Rough figures, taken from calculations and perturbed at random

At the approximate hybrid DFT (HSE06) level, the $\mathrm{Y_{Al}}$-$\mathrm{Si_{Al}}$ associate in α-alumina shows a transition level below conduction band (+1/-1) of 1.35 eV.
At the approximate hybrid DFT (HSE06) level, Mg migration by the vacancy mechanism in Y2O3 (Ia-3) (bixbyite, on Y's site, paired with a vacancy of Y, charge -4) (remark: The guest and the vacancy have formal charges of one sign, so they may repel, and be kept together only by the definition) shows a migration barrier (in all three dimensions) of 2.51 eV.
According to approximate hybrid DFT (HSE06), Ge migration by the interstitial mechanism in Si (Fd-3m) (diamond-cubic, charge 0) has a migration barrier (in all three dimensions) of 0.5 eV.
At the approximate hybrid DFT (HSE06) level, the $\mathrm{O_{i}}$-$\mathrm{In_{Ga}}$ associate in beta-gallium oxide (C2/m) shows a transition level above valence band (0/-2) of 3.06 eV.
At the approximate hybrid DFT (HSE06) level, the $\mathrm{V_{O}}$-$\mathrm{N_{O}}$ associate in ordered Hf$_{0.5}$Zr$_{0.5}$O$_2$ (Pc) (compositionally ordered alloy) (remark: a level of N_O–v_O may be missing) shows a binding energy (positive if they attract) (N_O(-1) + v_O(+2) → N_O–v_O(+1)) of 0.9 eV.
According to approximate hybrid DFT (HSE06), the $\mathrm{Sc_{Hf}}$-$\mathrm{Mg_{Hf}}$ associate in monoclinic hafnium oxide has a transition level above valence band (-1/-3) of 1.64 eV.
According to approximate hybrid DFT (HSE06), Sc on Si's site next to interstitial C in 4H-SiC (P63mc) has a transition level below conduction band (0/-1) of 0.93 eV.
At the approximate hybrid DFT (HSE06) level, the $\mathrm{V_{Al}}$-$\mathrm{Zr_{Al}}$ associate in wurtzite aluminum nitride (remark: at or just beyond a band edge in HSE06) shows a transition level above valence band (-2/-3) of 5.8 eV.
According to approximate hybrid DFT (HSE06), the $\mathrm{Si_{Zr}}$-$\mathrm{Nb_{Zr}}$ associate in monoclinic zirconia (P2$_1$/c) (remark: some electrons of Nb_Zr–Si_Zr(-2) may be the host's own) has a transition level above valence band (-2/-3) of 5.44 eV.
At the approximate hybrid DFT (HSE06) level, the $\mathrm{Ti_{Mg}}$-$\mathrm{Sc_{Mg}}$ associate in rock salt magnesium oxide shows a transition level above valence band (+2/+1) of 4.34 eV.
At the approximate hybrid DFT (HSE06) level, Mg on B's site next to Mg on B's site in BN (F-43m) shows a transition level below conduction band (0/-1) of 5.57 eV.